Estimated by a model fitted to DFT

Task: estimate the surrogate HSE06 result for Li in an interstitial position complexed with O-site C in alpha-alumina.
Answer: pair binding energy (EF = Ev + Eg/2, isolated defects minus complex) 1.06 eV

Q: What does estimated HSE06 give for Te on O's site next to interstitial H in HfO2 in Pca21?
A: The pair binding energy ((Te(O)–Hᵢ)⁺⁵ from Te(O)⁺⁴ + Hᵢ⁺¹, isolated defects minus complex) is -0.26 eV.

Task: estimate the estimated HSE06 result for Be in an interstitial position complexed with Ga-site Nb in wurtzite gallium nitride.
Answer: pair binding energy (n-type limit, EF = Ec, isolated defects minus complex) 0.81 eV

Task: estimate the ML-predicted HSE06 result for Si-site Mg complexed with C-site B in 4H-silicon carbide in No. 186.
Answer: pair binding energy (p-type limit, EF = Ev, isolated defects minus complex) 1.53 eV